# Values estimated by a neural network for materials that may not exist (not calculations)

ML MoTe₂ in contact with Ti(11-20) was studied in ML-r2SCAN+rVV10 with HSE06 band edges (remark: this method failed a lab check), where its Schottky barrier height for electrons equals 0.82 eV.
Se₀.₄₃S₀.₃₄As₀.₂₃ glass was studied in ML-hybrid DFT (HSE06) (remark: a learned potential made the glass), where its predicted bandgap without tail states equals 2.42 eV.